Estimates, from a fitted model

ML-estimated band-gap energy [electron volts]
Na2TiMoO6: 2.9
Ti0.9Te0.1TlS2: 1.1
Rb$_{0.12}$K$_{0.88}$PbI$_3$: 2.1
Cu$_2$Ru(I$_2$O$_7$)$_2$: 2.1
Cu$_{1.25}$Zn$_{0.75}$Fe$_2$Ge$_4$O$_{13}$: 2.7
LiEuScS3: 1.9
KGaO$_3$: 4.0
K$_2$ZnO$_6$Se$_2$: 5.1
Sr3Cu2(ClO2)2: 1.5
K$_2$Cd(SO$_3$)$_2$: 5.3
GdPb2C2O6F3: 5.0
MgO0.8F0.2: 7.7
NBr: 3.3
Sr$_2$ZnCu$_2$(SFe)$_2$: 1.0
B$_{1.7}$Tm$_{0.3}$O$_3$: 7.3
Cs$_2$NbNaS$_4$: 3.1
Cs2HoAg3Te4: 1.6
Pb(YbS$_2$)$_2$: 1.7
MgSbSe3: 1.5
Os$_{0.27}$Cl$_{0.73}$BiO: 1.6
CaHf$_{0.19}$Ti$_{0.81}$O$_3$: 3.4
Tl$_4$V$_2$Te$_{11}$: 0.45
FeF$_{1.8}$Cl$_{0.2}$: 5.2
K0.05Rb0.95HO: 5.1
K$_2$NaBiCl$_6$: 3.2
Mg$_{0.72}$Cd$_{2.28}$P$_2$: 1.1
Sr2FeInW3O11: 0.9
Cu1.2Na0.8ZnSiS4: 3.1
SrScAgS$_3$: 2.3
MgGaMo$_{3.2}$W$_{0.8}$O$_7$: 1.0
GeSbO$_3$: 3.5
C$_4$H$_7$O$_6$P$_3$: 6.5